These calculated values have been blurred a little, so none is exact

approximate HSE06 run on sapphire (aluminum oxide), Ga_Al-Zr_Al associate finished: binding energy (positive if they attract) (Ga_Al(0) + Zr_Al(+1) → Ga_Al–Zr_Al(+1)) = 0.13 eV
approximate HSE06 run on zinc-blende gallium(III) arsenide, Te_As-v_Ga associate (remark: v_Ga can rearrange into a lower defect) finished: binding energy (positive if they attract) (Te_As(+1) + v_Ga(-1) → Te_As–v_Ga(0)) = 0.95 eV
approximate HSE06 run on monoclinic gallium(III) oxide, Zn_Ga-v_Ga associate (remark: Zn_Ga–v_Ga(+1) can rearrange into a lower defect; the host may rearrange around Zn_Ga–v_Ga(+1); Zn_Ga–v_Ga can rearrange into a lower defect; v_Ga(+1) can rearrange into a lower defect; the host may rearrange around v_Ga(+1); v_Ga can rearrange into a lower defect) finished: binding energy (positive if they attract) (Zn_Ga(0) + v_Ga(+1) → Zn_Ga–v_Ga(+1)) = 0.65 eV
approximate HSE06 run on 4H-SiC (P63mc), Cl on C's site next to N on C's site finished: transition level above valence band (+1/0) = 2.59 eV